Machine-learning estimates, not calculations

Compound & Method & Work of separation [J/m²] \\
\hline
cubic hafnium carbide (100)/C49 hafnium digermanide (010) junction & ML-estimated r2SCAN+rVV10 & 2.3 \\
trigonal barium antimonate (10-12)/orthorhombic bismuth metasilicate (100) junction & ML-estimated r2SCAN+rVV10 & 1.7 \\